Rough figures, taken from calculations and perturbed at random

At the approximate HSE06 level, B on C's site next to S on C's site in 4H-SiC shows a binding energy (positive if they attract) (B_C(-1) + S_C(+2) → B_C–S_C(+1)) of 1.3 eV. According to approximate HSE06, substitutional Mo on the In site next to interstitial O in bixbyite In2O3 has a transition level for +3/+1 relative to the VBM of 1.24 eV. At the approximate HSE06 level, substitutional Sc on the Zr sublattice beside Hf at a Zr site in monoclinic ZrO2 shows a (+2/0) level measured from the valence band maximum of 0.21 eV. At the approximate HSE06 level, the first-neighbour pair formed by Sn on the C sublattice and a single As atom replacing C in diamond (C) (remark: As_C–Sn_C(+1) may not be converged) shows a binding energy (positive if they attract) (Fermi level at mid-gap) of -2.98 eV. According to approximate HSE06, interstitially diffusing Hf carrying total charge +1 in zinc-blende ZnTe (unpaired electrons: 3) (remark: The search reached its limit of time before it had tried every likely hop, so a lower path is likelier than usual; If the spin changes on the way, to 1 unpaired electrons, the barrier in r2SCAN could be as low as 0.99 eV) has a hopping barrier for long-range diffusion (in all three dimensions) of 1.54 eV. At the approximate HSE06 level, a nearest-neighbor pair of a F atom at an interstitial site and a N atom occupying an O site in monoclinic HfO2 (remark: N_O–F_i(+3) can rearrange into a lower defect; the host may rearrange around N_O–F_i(+3); N_O–F_i(+2) can rearrange into a lower defect; the host may rearrange around N_O–F_i(+2); N_O–F_i can rearrange into a lower defect) shows a transition level for +3/+2 relative to the VBM of 1.94 eV. At the approximate HSE06 level, a vacant aluminum site beside fluorine on the oxygen site in corundum (Al2O3) (remark: v_Al can rearrange into a lower defect) shows a binding energy (Fermi level at mid-gap) of 2.11 eV. At the approximate HSE06 level, the Be_Al-Ca_Al complex in wurtzite AlN in P63mc shows a 0/-1 level relative to the VBM of 1.5 eV. According to approximate HSE06, a complex of a single Si atom replacing Ga and a single P vacancy at nearest-neighbour separation in zinc-blende GaP (remark: Si_Ga–v_P can rearrange into a lower defect; v_P can rearrange into a lower defect) has a binding energy (attraction positive) for Si_Ga(+1) + v_P(-1) → Si_Ga–v_P(0) of 0.33 eV. According to approximate HSE06, N atom at an interstitial site, q = -1 in Y3Al5O12 (garnet) has a migration barrier (along [1 1 -1]) of 1.26 eV. At the approximate HSE06 level, a nearest-neighbor pair of N at an O site and substitutional F on the O sublattice in bixbyite Sc2O3 (remark: the host may rearrange around F_O–N_O(+5)) shows a ε(+5/+3) referenced to the valence band edge of 1.12 eV. At the approximate HSE06 level, a nearest-neighbor pair of an O vacancy and the La vacancy in A-type La2O3 shows a reaction energy gain for v_La(-3) + v_O(+1) → v_La–v_O(-2) of 0.41 eV. According to approximate HSE06, O at a site normally held by F and substitutional Y on the Ca site side by side in fluorite CaF2 (remark: the host may rearrange around O_F–Y_Ca(+2)) has an energy of the +2/+1 transition above the valence band top of 2.08 eV. According to approximate HSE06, Ca on Ga's site next to In on Ga's site in wurtzite GaN has a +1/0 thermodynamic level (from VBM) of -0.44 eV. At the approximate r2SCAN level, interstitial Mn diffusion in LaAlO3 in R-3c (rhombohedral, charge 0, unpaired electrons: 1) shows a migration energy (along [1 2 -1]) of 2.37 eV. According to approximate r2SCAN, the interstitial Br atom carrying total charge -1 in CdTe (zinc-blende) has a migration barrier (in all three dimensions) of 1.19 eV.